rhombohedral Cs2Hf6O13 (cesium hafnium oxide) (space group R-3), Ba at the Cs position | an ML model of the study of a defect (r2SCAN, against HSE06's band edges) (remark: further charges may be stable) | E_f(defect) at E_F = (E_V + E_C)/2 for the most favorable chemical potentials -0.75 eV
Si (space group Fd-3m), N on Si's site, in the growth that favours it most | ML-r2SCAN with HSE06 band edges (remark: further charges may be stable) | ΔH_f (E_F = E_VBM + E_g/2) 3.78 eV
rhombohedral zinc metaborate (space group R-3), Zn vacancy defect | ML-r2SCAN with HSE06 band edges (remark: further charges may be stable) | transition level ε(0/1+) measured from the VBM 0.99 eV
rhombohedral ScB3O6 (space group R3) | ML-r²SCAN (remark: without LO-TO splitting) | highest Γ-point phonon frequency 1212 cm^-1
tetragonal KCdSb (potassium cadmium antimonide) (space group P4/nmm), In at the Cd position, growth conditions giving the lowest defect formation energy | ML-r2SCAN+rVV10 with HSE06 band edges (remark: further charges may be stable) | ΔH_f (E_F = E_VBM + E_g/2) 0.09 eV
monoclinic Ce3MnAlTl15FeS16 (space group P21) | ML-r2SCAN+rVV10 | shear elastic modulus 11.4 GPa
InAs0.125P0.875/In0.3125Ga0.6875As0.1875Sb0.8125 heterojunction, (001) orientation, at the in-plane lattice constant of InP | ML-HSE06+SOC (remark: this method failed a lab check) | valence band lineup (InAs0.125P0.875 measured from In0.3125Ga0.6875As0.1875Sb0.8125) -1.16 eV
tetragonal CuMg30AlO32 (copper magnesium aluminum oxide) (space group P4/mmm) | ML-HSE06 | optical dielectric constant 2.96